Machine-learning estimates:

Calculations on CuGaMo4S8 (P-42m) with ML-r²SCAN yield a CBM effective mass of 1.4 m0.
With ML-r2SCAN+rVV10, we obtain for GeSiS3 (P-3, #147) a G of 13 GPa.
Calculations on a (01-12) slab of K4HgBr6 (R-3c, #167) with ML-r2SCAN+rVV10 yield a surface energy per unit area of 0.3 J m-2.
With ML-HSE06+SOC, we obtain for the Ge/Al0.125Ga0.875P0.5Sb0.5 heterojunction (substrate: GaAs(001)) (remark: this method failed a lab check) a band offset VBM(Ge) − VBM(Al0.125Ga0.875P0.5Sb0.5) of 0.3 eV.